Surrogate-model predictions

compound	symmetry	system	theory	migration barrier [eV]
SiC	#186	Mg interstitial migration, 4H, +2 charge state	ML-estimated DFT-r2SCAN	2.46